{"compound": "CaZn13", "space_group": "Fm-3c", "method": "ML-r2SCAN", "density [g/cm³]": 6.73}
{"compound": "SmVO3", "space_group": "Pnma", "method": "ML-r²SCAN+U shifted to the HSE06 gap", "refractive index at long wavelengths": 2.17}
{"compound": "ScHf3N4", "space_group": "C2/m", "method": "ML-r2SCAN", "mean interband ε2 from 800 to 2500 nm": 12.2}
{"compound": "orthorhombic AlPdLa", "space_group": "#63", "method": "ML-r2SCAN", "states at Fermi level with spin-orbit coupling [per eV per atom]": 0.498}
{"compound": "Ti2VGa2", "space_group": "P4/mbm", "method": "ML-r2SCAN", "reflectance (550 nm) [%]": 48.7}
{"compound": "tetragonal Al₂PdIrMg", "space_group": "#119", "method": "ML-r2SCAN", "permittivity at 633 nm (ε1)": -6.7}
{"compound": "monoclinic KCrBP₂S₉H", "space_group": "#14", "method": "ML-r²SCAN shifted to the HSE06 gap", "birefringence at 589 nm": 0.160}
{"compound": "tetragonal Pt₆SbSn", "space_group": "#121", "method": "ML-r2SCAN", "volume [Å³ per atom]": 16.9}
{"compound": "triclinic PuKRbCl₆", "space_group": "#2", "method": "ML-r²SCAN+U+rVV10", "distance to the next conduction band of its spin [eV]": 0.03}
{"compound": "Fm3̄m Na₂Te (111) on top of R3̄ ZnTiO₃ (0001)", "method": "ML-r²SCAN+rVV10", "interface dipole [eV]": -1.16}
{"compound": "AgV(PO4)2", "space_group": "P21/m", "method": "ML-r2SCAN", "elastic constant (C12) [GPa]": 20}
{"compound": "Y2Zr2Ga8Ni3Pt3Au2", "space_group": "P-4m2", "method": "ML-r2SCAN", "density [g/cm³]": 10.2}
{"compound": "orthorhombic GaAu₂Pt₃", "space_group": "#65", "method": "ML-r2SCAN", "states at Fermi level with spin-orbit coupling [per eV per atom]": 0.361}
{"compound": "YbAl2", "space_group": "P63/mmc", "method": "ML-r2SCAN", "elastic constant (C44) [GPa]": 55.1}
{"compound": "cubic Ni₆NbAs", "space_group": "#221", "method": "ML-r2SCAN", "lowest plasmon [eV]": 17.4}
{"compound": "tetragonal Sc₂LaO", "space_group": "#99", "method": "ML-r2SCAN", "lowest plasma frequency [eV]": 1.63}
{"compound": "tetragonal Cu₄KSb₃", "space_group": "#123", "method": "ML-r²SCAN+rVV10", "states at Fermi level [per eV per atom]": 0.337}
{"compound": "tetragonal W₆NbZr", "space_group": "#123", "method": "ML-r2SCAN", "elastic constant (C12) [GPa]": 186}
{"compound": "SMgZn2", "space_group": "Pnma", "method": "ML-r2SCAN", "resistivity times mean free path along best axis [×10⁻¹⁶ Ω m²]": 24.6}
{"compound": "trigonal Ga₂Al₆Sc₃Mg₂", "space_group": "#156", "method": "ML-r2SCAN", "width of hyperbolic range [eV]": 0.000}
{"compound": "Ti6CBr12", "space_group": "P-1", "method": "ML-r²SCAN+U+rVV10 shifted to the HSE06 gap", "Abbe number": 8.0}
{"compound": "monoclinic SnLa₆P₂S₃", "space_group": "#12", "method": "ML-r²SCAN+rVV10", "highest plasma frequency [eV]": 3.39}
{"compound": "monoclinic ZrGaBiO₅", "space_group": "#15", "system": "Ga antisite on the Zr site, at the chemical potential limit most favorable to the defect", "method": "ML-r²SCAN with HSE06 band edges", "remark": "further charges may be stable", "formation energy with Fermi level at valence band top (charge -1) [eV]": 2.30}
{"compound": "P4mm BaTiO3(100) on Pmc21 ScAlN2(010) [wurtzite (10-10)], fit 2", "method": "ML-r²SCAN+rVV10", "interface dipole [eV]": 1.54}
{"compound": "monoclinic RuWV₃", "space_group": "#12", "method": "ML-r2SCAN", "reflectance (450 nm) [%]": 59.3}
{"compound": "hexagonal GaAs", "space_group": "#186", "system": "H interstitial defect", "method": "ML-r²SCAN, against HSE06's band edges", "defect's deepest level, from the nearer band edge [eV]": 0.57}
{"compound": "monoclinic AuIrTi", "space_group": "#12", "method": "ML-r2SCAN", "unscreened plasma energy of free electrons [eV]": 3.75}
{"compound": "triclinic SnIn₂Se₅", "space_group": "#1", "method": "ML-r²SCAN+rVV10 and r²SCAN", "total infrared intensity [km/mol]": 1249}
{"compound": "orthorhombic Ti₅Ca₂N₈", "space_group": "#31", "method": "ML-r2SCAN", "r2SCAN gap without the coupling [eV]": 1.03}
{"compound": "rhombohedral Al₉Ca₃As₈S₂₈", "space_group": "#148", "method": "ML-HSE06", "estimated band gap with spin-orbit coupling [eV]": 1.28}
{"compound": "rhombohedral CaBaAsF", "space_group": "#160", "method": "ML-r²SCAN with spin–orbit coupling", "valence spin splitting [meV]": 0.41}
{"compound": "tetragonal V₂ZrCaO₈", "space_group": "#119", "system": "Zr antisite on the vanadium site, at the chemical potential limit most favorable to the defect", "method": "ML-r²SCAN with HSE06 band edges", "remark": "further charges may be stable", "formation energy with Fermi level at valence band top (charge -1) [eV]": 4.80}